Crystal  Method  Valence offset (film less substrate) [eV]
R-3m Bi2Te2S(0001) on Cmcm TlI(001)  ML-r²SCAN+rVV10 with HSE06 band edges  0.21